Estimates, from a fitted model

ML-estimated bulk modulus B [gigapascals]:
CoSc2O4, 184
Zn7CS4O21, 60
Be2CaCu2(BiSe4)2, 46.4
YbCO3F, 100
Ca2Pd1.7O0.3Ag, 72
La2AsCo0.98Sn0.02O6, 148
Ag2Mg(CO3)2, 86
Pt2Mo3Si, 284
ZnCu4S3, 79
Zn0.94Tl0.06O, 137
Al2B, 114
CuSiF6 (copper fluorosilicate), 26.5
Ag2Ge2Tb, 88
Ca2Se4Ge, 38.1
Sc0.9Tb0.1AgSe2, 62
NH4Sb4O6F, 31.2
NaAlTe2O8, 122
B0.67C0.8N0.2, 266
Na2CS3 (sodium thiocarbonate), 19.4
LuCo3Pd11Pb, 162
Ca3Sn2S7, 42.8
NbRhSb (P-62m, #189), 158
CaSrHf2O6, 164
Hf2Ga2B4TeO16, 162
Hf5Ge4, 143
BaYbSn4P7 (P63mc, #186), 58
N2Sc3, 149
Eu3YGa2AsP4, 58
SrMgH2O3, 58
Fe3Mo3P, 236
BaFeCuSeO6, 66
Lu0.9Fe5.4Ni0.6Sn6, 108